ML estimates for known or invented materials:

At the ML-r²SCAN+rVV10 level, two-layer Bi2Te2S (remark: this method failed a lab check) shows an energy per unit area required to separate the layers of 0.289 J/m2.